Rough figures, taken from calculations and perturbed at random

{"compound": "monoclinic HfO2", "space_group": "P21/c", "system": "Si on Hf's site next to interstitial O", "method": "approximate HSE06", "association energy for (Si_Hf-O_i)^+1 from Si_Hf^0 + O_i^+1 (positive means attraction) [eV]": 1.81}
{"compound": "alpha-quartz SiO2", "space_group": "P3221", "system": "C on O's site next to interstitial Cu", "method": "approximate HSE06", "association energy for neutral pair from neutral constituents (positive means attraction) [eV]": 4.49}
{"compound": "Si", "system": "complex of a substitutional gallium atom and fluorine in an interstitial position", "method": "approximate HSE06", "association energy for (Ga_Si-F_i)^0 from Ga_Si^-1 + F_i^+1 (positive means attraction) [eV]": 0.89}
{"compound": "GaAs", "system": "complex of a nitrogen substitutional on arsenic and lithium in an interstitial position", "method": "approximate HSE06", "association energy for Fermi level at the valence band maximum (positive means attraction) [eV]": 0.46}
{"compound": "β-Ga2O3", "space_group": "C2/m, monoclinic", "system": "complex of a zirconium substitutional on gallium and hydrogen in an interstitial position", "method": "approximate HSE06", "association energy for Fermi level at the host's own trapped hole's level (positive means attraction) [eV]": -0.35}
{"compound": "cuprite Cu2O", "system": "complex of a magnesium substitutional on copper and a nitrogen substitutional on oxygen", "method": "approximate HSE06", "remark": "Mg_Cu–N_O(+1) has rearranged away from the named sites", "association energy for (Mg_Cu-N_O)^+1 from Mg_Cu^+1 + N_O^0 (positive means attraction) [eV]": 0.33}
{"compound": "baddeleyite (ZrO2)", "system": "complex of a carbon substitutional on oxygen and a titanium substitutional on zirconium", "method": "approximate HSE06", "association energy for (C_O-Ti_Zr)^-2 from C_O^-2 + Ti_Zr^0 (positive means attraction) [eV]": 0.78}
{"compound": "GaN", "system": "complex of a fluorine substitutional on nitrogen and a tin substitutional on gallium", "method": "approximate HSE06", "association energy for (F_N-Sn_Ga)^+1 from F_N^0 + Sn_Ga^+1 (positive means attraction) [eV]": 1.47}